crystal; space group; system; functional; remark; result
(0001) Hf2TmN surface; P3m1, No. 156; -; ML-r2SCAN; -; γ_surf 1.70 J m-2
(110) VNaF4 surface; P2_1/c, No. 14; -; ML-r2SCAN+U; -; γ_surf 0.51 J m-2
MnCGa3H6I3; P1, No. 1; -; ML-r2SCAN+rVV10; -; m_h 2.04 m_e
amorphous Si77Y14Al9 oxynitride with 5% N; -; -; ML-r2SCAN; a learned potential made the glass; ΔE_f -2.93 eV atom⁻¹
C10H12BrNO3; P3m1; C migration by the vacancy mechanism, charge: 3, path: the easiest; ML-r2SCAN on a learned potential's paths; -; barrier height for migration 0.95 eV
Pt7Cu contact on AlGaN2 (10-10); -; -; ML-r2SCAN; -; interfacial energy 1.52 J m-2
HfY2CaO6; R3, No. 146; v_Y, in the growth that favours it most; ML-r2SCAN with HSE06 band edges; further charges may be stable; midgap formation energy 0.93 eV
C13H14Cl2N4OZn; P2/c, No. 13; -; ML-r2SCAN+rVV10; -; electron band mass 5.9 m_e
monolayer phosphorene on Rh(111); -; -; ML-r2SCAN+rVV10 with HSE06 band edges; this method failed a lab check; φ_Bn 0.48 eV
(100) MnMo2C2 surface; P4/mbm, No. 127; -; ML-r2SCAN; -; workfunction 4.14 eV
Zn2AgLa2; C2/c, No. 15; -; ML-r2SCAN; -; ω_p 2.51 eV
C10H10Br2Cl2O3; P-1, No. 2; -; ML-r2SCAN+rVV10; -; m_h 8.1 m_e
Co56Hf12P32 metallic glass (at.%); -; -; ML-r2SCAN; a learned potential made the glass; density 8.83 g/cm^3
(102) Ga4Pt2Ca surface; Pnma, No. 62; -; ML-r2SCAN; -; γ_surf 1.07 J m-2
V2Fe10Ni13; Cmc21; -; ML-r2SCAN; -; heat of formation -0.09 eV atom⁻¹
PbBa3O6; P6_3/mmc, No. 194; -; ML-r2SCAN; -; heat of formation -2.05 eV atom⁻¹
MgZr(AlO3)2; R-3; -; ML-r2SCAN; -; optical dielectric constant 3.50
YPt2 contact on GaAs (110); -; -; ML-r2SCAN with HSE06 band edges; this method failed a lab check; φ_Bn 0.57 eV
interface of Ga0.75In0.25As with GaSb0.4375As0.5625, strained to InP (001); -; -; ML-HSE06+SOC; this method failed a lab check; CBO (GaAs0.5625Sb0.4375 − In0.25Ga0.75As) 0.35 eV
Cs5SnSbP2; P21/c; -; ML-r2SCAN+rVV10; -; heat of formation -0.57 eV atom⁻¹
interface of GaSb0.75As0.25 with Al0.375In0.625As, strained to GaP0.9375Sb0.0625 (001); -; -; ML-HSE06+SOC; this method failed a lab check; VBO (GaAs0.25Sb0.75 − In0.625Al0.375As) 0.94 eV
CdCu2SiTe2Se2; Fmm2, No. 42; Ta_Te, in the growth that favours it most; ML-r2SCAN+rVV10 with HSE06 band edges; further charges may be stable; midgap formation energy 3.60 eV
Mg3Sb2; P-3m1; O on Sb's site; ML-DD-RSH-CAM; further charges may be stable; ε(+/0) − E_v 0.57 eV
Ti3Ni3PtZnGe4; R3m; (0001) surface; an ML model of the study of adsorption in HSE06 (starting from r2SCAN's structures); -; ΔE_ads(CO) at the HSE06 level -1.35 eV